Estimated by a model fitted to DFT

Calculations on Pm-3m SrTl(100) on I-42d CuPN2(101) with ML-estimated r2SCAN+rVV10 (remark: this method failed a lab check: work of separation) yield an ideal work of separation of 2.7 J m⁻².